Estimated by a model fitted to DFT

We ran ML-estimated HSE on a defect pair of a N atom occupying an O lattice site and a native Hf interstitial in baddeleyite-type hafnium oxide (remark: shallow levels aren't counted) and found that its ε(2+/+) − E_v is 4.01 eV.